Rough figures, taken from calculations and perturbed at random.

For the binding energy (positive if they attract) (Fermi level at the host's own trapped hole's level) for a vacancy of O next to a vacancy of O in rutile TiO2 (P42/mnm) (remark: sensitive to the host's soft mode; v_O–v_O(+4) may not be converged), the approximate HSE06 hybrid DFT value is 0.04 eV.
Method: approximate HSE06 hybrid DFT; property: migration barrier (in all three dimensions); structure: Mg migration by the vacancy mechanism in CaF2 (Fm-3m, fluorite-type, on Ca's site, paired with a vacancy of Ca, charge -2); value: about 1.17 eV.
With the approximate HSE06 hybrid DFT functional, the binding energy (positive if they attract) (between neutral defects) for a substitutional Ge impurity neighboring a substitutional N impurity in diamond (C) works out to 1.07 eV.
With approximate r2SCAN meta-GGA, the unrelaxed work of separation for a LuTi/Al$_2$O$_3$ stack (remark: a learned potential made the glass) is about 3.42 J/m².
Property: upper bound on the migration barrier (in all three dimensions); system: interstitial Sb diffusion in YF$_3$ (Pnma, #62, orthorhombic, q = +3); approximate r2SCAN meta-GGA value: about 1.63 eV.
The electron barrier that approximate r2SCAN+rVV10 with HSE06 band edges assigns to R-3m PdCoO2(01-12) on P-31m BaSb2O6(11-20) (remark: this method failed a lab check: a barrier's change between two metals on one substrate) is about 1.22 eV.
What does approximate r2SCAN+rVV10 with HSE06 band edges give for the valence offset (film less substrate) of the Bi$_2$O$_2$Se(101) (I4/mmm)/Si(111) (Fd$\bar{3}$m) heterointerface? about -1.76 eV.
With the approximate r2SCAN with HSE06 band edges functional, the hole barrier for the Hf$_2$Cu/CdS(0001) contact (remark: this method failed its lab check) works out to about 1.99 eV.
